Predictions of a model fitted to DFT for real and hypothetical materials (not calculations):

crystal; space group; system; theory; remark; result
ZrSc₂Si₇Ag₄Rh₃; P-3, no. 147; -; ML-DFT (r2SCAN); -; estimated band gap 0.00 eV
BaInS2F; Pnma; -; ML-r2SCAN+rVV10; without LO-TO splitting; highest-frequency Γ mode without LO–TO splitting 389 cm^-1
BaZnSiS₄; P2₁/c, no. 14; -; ML-r2SCAN+rVV10; without LO-TO splitting; highest-frequency Γ mode without LO–TO splitting 564 cm^-1
P21/c TaON(100) on Fm-3m PbTe(100); -; -; ML-r2SCAN+rVV10 with HSE06 band edges; -; hole barrier from TaON into PbTe -2.63 eV
amorphous silicon titanium oxynitride (Si₀.₆₄Ti₀.₃₆O₁.₀₆₃N₀.₆₂₄); -; -; ML-hybrid DFT (HSE06); a learned potential made the glass; estimated electronic gap counting tail states 2.95 eV
KNbO3/YLuO3 on LaYO3(001); -; -; an ML model of a dielectric-dependent hybrid with spin–orbit coupling; this method failed a lab check; hole barrier from KNbO₃ into YLuO₃ 0.15 eV
KAgMo₃O₁₀; P2₁/m, no. 11; -; ML-r2SCAN+U; -; estimated band gap 2.16 eV
CoSi3P3; Cm; -; ML-r2SCANh; -; estimated band gap 1.60 eV
Sr₂Co₂ScN₃; Cmc2₁, no. 36; carriers: electrons; ML-HSE06 with spin-orbit coupling where it matters, over all directions; -; CBM effective mass 0.83 m₀
Nb₄Co₇Sb; P-3m1, no. 164; -; ML-DFT (r2SCAN); -; modulus of elasticity in shear 72 GPa
CsK₂SrTe₃; P-1, no. 2; -; ML-r2SCAN+rVV10; -; bulk modulus 15.9 GPa
LiCuSb₂Te₄; R3m, no. 160; Li-site vacancy (V_Li), optimal growth conditions for forming the defect; ML-r2SCAN with HSE06 band edges; further charges may be stable; defect formation enthalpy with the Fermi energy at midgap -0.32 eV
Mg₄BeMo₂Cl₆O₇; Pn-3, no. 201; neutral O-site vacancy (V_O), O-rich; ML-DFT (r2SCAN); -; E_form 5.32 eV
Y₄AlCr₃O₁₂; P-1, no. 2; -; ML-r2SCAN+U; without LO-TO splitting; highest-frequency Γ mode without LO–TO splitting 710 cm^-1
Bi3CoO6; Cmc21; (110) surface; ML-r2SCAN+U; -; surface formation energy 0.34 J/m²
monolayer SnO on Mo(111); -; -; ML-r2SCAN+rVV10; -; ideal work of separation (unrelaxed) 1.83 J/m²
hexagonal InN(0001)A/cubic Cs₂SnCl₆(111); -; -; ML-r2SCAN+rVV10; this method failed a lab check; ideal work of separation 0.65 J/m²
MgAs₂; I4₁22, no. 98; N-for-As substitution (N_As), optimal growth conditions for forming the defect; ML-r2SCAN with HSE06 band edges; further charges may be stable; defect formation enthalpy with the Fermi energy at midgap 2.38 eV
W₃Te₂Se₄; C2/c, no. 15; (11-1) face; ML-DFT (r2SCAN); -; ionization energy 5.01 eV
NaNpRe4Br2Cl20; Pna21; -; ML-r2SCAN+rVV10; -; CBM effective mass 25.0 m₀
Y₂Hf₃Si₄C; P1, no. 1; -; ML-DFT (r2SCAN); -; room-temperature resistivity 50 micro-ohm cm
Nb₅Se₂; I4/mmm, no. 139; -; ML-DFT (r2SCAN); -; estimated band gap 0.00 eV
Gd₄Bi₅Ru₃O₁₆; Pmmn, no. 59; -; ML-r2SCAN+rVV10; -; formation enthalpy -2.07 eV atom⁻¹
hafnium(IV) fluoride; P4/mnc, no. 128; Se-for-F substitution (Se_F); ML-r2SCAN with HSE06 band edges; further charges may be stable; (0/-1) level relative to the valence band maximum 5.18 eV